These calculated values have been blurred a little, so none is exact.

Approximate r2SCAN+rVV10 predicts the interface separation energy for Ti(0001) on B-ended Ta2B(001) (CuAl2 structure) to be about 5.1 J/m².
At the approximate hybrid DFT (HSE06) level, the energy at the N site in the second atomic layer of GaN relative to the main interface site for the AlN/GaN(0001) heterojunction with an interfacial P_N defect (impurity sheet density 2.85×10¹⁴ cm⁻²) is 0.01 eV.
For a system consisting of MgS/Zn0.8125Mg0.1875S0.1875Se0.8125 on GaAs(001), the approximate HSE06 + SOC valence band offset ΔEv (positive if lower in the second layer) is about -1.49 eV.
Density functional theory with approximate hybrid DFT (HSE06) puts the trap level Et − Ev (8+/6+) for the complex formed by a S substitutional on O and a W substitutional on Hf in m-hafnium oxide (remark: S_O–W_Hf(+8) may not be converged; S_O–W_Hf(+6) may not be converged; the host may rearrange around S_O–W_Hf(+6); the host may rearrange around S_O–W_Hf(+8); a level of S_O–W_Hf may be missing) at about 0.3 eV.
The approximate DFT (r2SCAN) result for the E(impurity in Ge) − E(impurity in Si) of Pb_Ge or Pb_Si at the Ge/Si(001) interface (impurity sheet density 1.69×10¹⁴ cm⁻²) is about -0.06 eV.
In the approximate hybrid DFT (HSE06) description of nitrogen occupying Ge or Si lattice sites at the interface of Si₀.₅Ge₀.₅ on (001)-oriented silicon (impurity sheet density 1.69×10¹⁴ cm⁻²) (remark: another sort of site lies lower; the alloy is an ordered stand-in), the segregation energy E_seg from the Si₀.₅Ge₀.₅ interior is about -0.4 eV.
Next is B on C's site next to a vacancy of C in 3C-SiC (F-43m), where approximate hybrid DFT (HSE06) puts the binding energy of the complex (neutral defects, positive means attraction) at about 1.88 eV.
The predicted segregation energy E_seg from the Al₀.₂₅Ga₀.₇₅As interior for O in place of As at the interface of Al0.25Ga0.75As on GaAs(001) (1.56×10¹⁴ per cm²), using approximate DFT (r2SCAN), is 0.0 eV.
The approximate DFT (r2SCAN) result for the segregation energy at the most favorable site of Co with P in solid solution (400 K) is about -1.24 eV.
Within approximate HSE06 + SOC, the dopant segregation energy referenced to the bulk for substitutional P on Si site 10 (4 Ti and 4 Si neighbors) in the film of the amorphous Ti₀.₅₀Si₀.₅₀/Si contact (sample 6) comes to about -1.0 eV.
In the approximate r2SCAN (VASP, relaxed) description of Se for Si in the film (site 10, with 7 Ni and 2 Si as neighbours) at a contact of amorphous Ni0.50Si0.50 on Si, sample 3, the dopant segregation energy referenced to the bulk is -0.05 eV.
Entry for the complex formed by a B substitutional on C and a Cl substitutional on C in 4H-silicon carbide: approximate DFT (r2SCAN) lowest total energy found for defects 4.36 Å apart minus that of the nearest pair in the +2 charge state = about 0.33 eV.
Based on approximate r2SCAN+rVV10 with HSE06 band edges, the valence band offset ΔEv (positive if lower in the top layer) for the CdPSe₃/ZrNI vdW heterojunction (remark: this method failed a lab check: barrier for holes) is estimated at about 0.88 eV.
